Rough figures, taken from calculations and perturbed at random

{"formula": "monoclinic Ga2O3", "case": "(Li_Ga + H_i) complex", "xc": "approximate HSE06", "acceptor ionization energy (0/1-) [eV]": 1.08}
{"formula": "CuAu-I ordered In0.5Ga0.5As", "sg": "P-4m2, #115", "case": "(Si_Ga + V_In) complex, an ordered alloy", "xc": "approximate HSE06", "remark": "Si_Ga–v_In(+1) can rearrange into a lower defect; Si_Ga–v_In can rearrange into a lower defect; at or just beyond a band edge in HSE06", "(1+/0) thermodynamic transition level above the valence band edge [eV]": 0.15}
{"formula": "bixbyite In2O3", "case": "(N_O + H_i) complex", "xc": "approximate HSE06", "complex binding energy (isolated defects minus complex) for neutral pair from neutral constituents [eV]": 1.63}
{"formula": "orthorhombic YF3", "sg": "Pnma, #62", "case": "S_i diffusion, doubly negative", "xc": "approximate HSE06", "(1 0 0) in-plane migration barrier [eV]": 1.02}
{"formula": "Si", "case": "N–vacancy pair moving on the Si sublattice, net charge 0, unpaired electrons: 1", "xc": "approximate r2SCAN", "remark": "The program warned of excitonic_instability at the lowest form or on the highest hop, so an electronic state may not be the lowest", "3D migration barrier [eV]": 2.44}
{"formula": "C", "sg": "Fd-3m, #227", "case": "(S_C + Sn_C) complex", "xc": "approximate HSE06", "remark": "S_C–Sn_C(0) has rearranged away from the named sites; the host may rearrange around S_C–Sn_C(0); S_C–Sn_C(0) may not be converged", "complex binding energy (isolated defects minus complex) for (S_C-Sn_C)^{0} formed from S_C^{0} + Sn_C^{0} [eV]": -0.06}
{"formula": "α-quartz SiO2", "case": "(Al_Si + Hf_Si) complex", "xc": "approximate HSE06", "remark": "the host may rearrange around Al_Si–Hf_Si(+1)", "complex binding energy (isolated defects minus complex) for EF at the VBM [eV]": 0.21}
{"formula": "4H-SiC", "sg": "P6_3mc, #186", "case": "vanadium substitutional on Si complexed with a Si vacancy", "xc": "approximate HSE06", "remark": "vanadium_Si–v_Si(+1) can rearrange into a lower defect; vanadium_Si–v_Si can rearrange into a lower defect; v_Si can rearrange into a lower defect", "complex binding energy (isolated defects minus complex) for (vanadium_Si-V_Si)^{1+} formed from vanadium_Si^{1+} + V_Si^{0} [eV]": -0.12}
{"formula": "zinc-blende GaP", "sg": "F-43m", "case": "Ga vacancy", "xc": "approximate HSE06", "remark": "v_Ga can rearrange into a lower defect", "acceptor ionization energy (0/1-) [eV]": 0.6}
{"formula": "Al2O3", "sg": "C2/m", "case": "Ca migration by the vacancy mechanism, θ-phase, on Al's site, paired with a vacancy of Al, charge -4", "xc": "approximate HSE06", "remark": "r2SCAN's barrier changed by +0.33 eV from the smaller supercell to the larger, so it may not be converged in the cell's size", "barrier to migration in the [0 1 0] direction [eV]": 2.68}
{"formula": "InP", "case": "(C_P + H_i) complex", "xc": "approximate HSE06", "complex binding energy (isolated defects minus complex) for EF at midgap [eV]": 1.32}
{"formula": "2H-MoS2", "sg": "P63/mmc", "case": "F on S's site next to Se on S's site", "xc": "approximate HSE06", "remark": "F_S–Se_S(0) has its parts in two layers", "complex binding energy (isolated defects minus complex) for (F_S-Se_S)^{0} formed from F_S^{0} + Se_S^{0} [eV]": -0.06}